Within ML-r2SCAN+rVV10, a-Sb₀.₅₃S₀.₃₄In₀.₁₃ (remark: a learned potential made the glass) is found to have an energy of formation of -0.15 eV per atom.
the R3m GeTe(11-20)/P6₃22 CaAl₂O₄(0001) interface was studied in ML-r2SCAN+rVV10 with HSE06 band edges, where its valence band step from CaAl₂O₄ to GeTe equals 3.62 eV.
the AlAs₀.₄₃₇₅P₀.₅₆₂₅/Si₀.₀₆₂₅Ge₀.₉₃₇₅ interface (substrate: Zn₀.₅Mg₀.₅S(001)) was studied in ML-HSE06 with spin–orbit coupling (remark: this method failed a lab check), where its valence band step from Si₀.₀₆₂₅Ge₀.₉₃₇₅ to AlAs₀.₄₃₇₅P₀.₅₆₂₅ equals -1.57 eV.
Pd₃Fe₃Al₂S₁₂ (space group P2₁/m) was studied in ML-r2SCAN, where its bulk modulus B equals 70 GPa.
Within ML-r2SCAN+rVV10, a film of P2₁/c TaON(100) on Im-3m Ta(110) (remark: this method failed a lab check) is found to have a work of separation (WoS) of 3.30 J/m2.
CuSr₂TeO₆ (space group I4/mmm) was studied in ML-HSE06, on the structure from r2SCAN+U, where its ε_inf equals 3.98.
a-Y₀.₅₄Ti₀.₂₅Bi₀.₂₁O₁.₆₂ was studied in ML-r2SCAN (remark: a learned potential made the glass), where its static k value equals 22.3.
Within ML-r2SCAN, the (100) facet of Cs₃Ge₉N₂H₆ (space group P2₁/c) is found to have a γ_surf of 0.17 J/m2.